All results below come from a machine-learned surrogate that estimates what the named method would give; none is a calculation or measurement. Some random noise has been added.

Modelling Mg at a site normally held by Si at the interface that Si(110) forms with Ti (hcp) (remark: an idealized interface) with surrogate DFT (r2SCAN), one finds that the segregation energy (best interface site versus semiconductor bulk, negative values favour pile-up) is about -3.63 eV.
System: diamond-cubic Ge (Fd-3m) containing one Zr atom in an interstitial position attached to a dopant-vacancy complex of composition Se2V; functional: surrogate hybrid DFT (HSE06); neutral-interstitial binding energy: 2.63 eV.
For the interface between Sc(0001) and Ta-terminated Ta2B(001) (CuAl2 structure) containing 14.0 C atoms per square nanometre (remark: not checked against measurements), the surrogate DFT (r2SCAN) work of separation (relaxed, with the impurity staying on whichever surface gives the lower energy) is 3.6 J/m2.
In surrogate hybrid DFT (HSE06), the E_bind (neutral defects, positive = bound) associated with the Te_O–Y_Cu complex in cuprite (Cu2O) is -0.7 eV.
Property: interstitial trapping energy; system: one Fe atom in an interstitial position held at the vacancy-dopant cluster As3V in diamond cubic silicon (No. 227) (remark: all defects neutral); surrogate hybrid DFT (HSE06) value: 2.54 eV.
Property: complex binding energy (neutral defects, positive means attraction); system: a palladium–arsenic defect pair (Pdᵢ–As_Ge) in α-Ge; surrogate hybrid DFT (HSE06) value: about 0.71 eV.
Within the surrogate hybrid DFT (HSE06) approximation, the binding energy (neutral defects, > 0 is attractive) for a complex of an O-site vacancy and Cu incorporated on the Hf sublattice in ferroelectric orthorhombic HfO$_2$ takes the value 5.5 eV.
According to surrogate hybrid DFT (HSE06), the neutral-interstitial binding energy for interstitial O attached to the Sb3V complex in silicon equals 1.47 eV.
The defect binding energy (pair and separate parts all uncharged, positive means bound) obtained with surrogate hybrid DFT (HSE06) for a single Au adatom with an extra Pt atom on the monolayer as its nearest neighbour in MoS2 monolayer is 2.7 eV.
